Estimated by a model fitted to DFT

compound  theory  remark  work of separation [J m⁻²]
orthorhombic NiSi(111)/tetragonal TiGa3(101) junction  estimated r²SCAN+rVV10  -  3.1
L12 ScRh3(100)/hexagonal Be(0001) junction  estimated r²SCAN+rVV10  -  4.9
rock-salt PaAs(100)/hexagonal PdTe(10-11) junction  estimated r²SCAN+rVV10  -  1.8
Ag(001) on BaO(110) (rock salt structure)  estimated r²SCAN+rVV10  this method failed a lab check: a work of adhesion's change between two substrates  0.9